Within ML-hybrid DFT (HSE06), CsAcHgSe3 (space group No. 8) is found to have an electronic permittivity of 5.3. Within ML-DFT (r2SCAN), Ti4GaAlC3 (space group No. 156) is found to have a resistivity at 300 K of 18 μΩ cm. Within ML-r2SCAN+rVV10 with HSE06 band edges, a MoSe2(0001)/BaI2(001) junction is found to have a valence offset (film less substrate) of 0.3 eV. Within ML-DFT (r2SCAN), YMgPt2Ru (space group No. 119) is found to have a plasma frequency of 3.6 eV. rhombohedral GeTe(11-20) covered by Zr3Te(100) was studied in ML-r2SCAN+rVV10 with HSE06 band edges (remark: this method failed a lab check), where its electron barrier equals 0.6 eV. Ca2HgRhO6 (space group No. 1) was studied in ML-DFT (r2SCAN), where its mean electron effective mass equals 5 electron masses. a Pt3Co gate on amorphous HfO2, with 7 interfacial O atoms per nm² was studied in ML-DFT (r2SCAN) (remark: a learned potential made the glass), where its unrelaxed work of separation equals 2.2 J/m². NaTl3U2Te6 (space group No. 12) was studied in ML-DFT (r2SCAN), where its predicted band gap equals 0.2 eV. HgCuI (space group No. 5) was studied in ML-r2SCAN+rVV10, where its mean electron effective mass equals 0.4 electron masses. Ce3Ge2Si(010) (space group No. 63) was studied in ML-DFT (r2SCAN), where its adsorption energy of OOH by r2SCAN equals 1.6 eV. HfCo2Si2 (space group No. 139) was studied in ML-DFT (r2SCAN), where its predicted band gap equals 0.0 eV. GaSnMoO6 (space group P42nm) was studied in ML-r2SCAN+U, where its hole mass equals 6 m_e. Within ML-DFT (r2SCAN), amorphous Zn60Zr40 at 2.652 g/cm³ (remark: a learned potential made the glass) is found to have a static dielectric constant of 18. Rb2SnTe3 (space group No. 12) was studied in ML-hybrid DFT (HSE06), where its predicted band gap equals 1.5 eV. Within ML-DFT (r2SCAN), Mn2BiSb (space group No. 187) is found to have a mean linear thermal expansion at 300 K of 16 ppm/K. Within ML-DFT (r2SCAN), amorphous Al43Si35Ta22 oxide (remark: a learned potential made the glass) is found to have a predicted gap with tail states of 3.8 eV.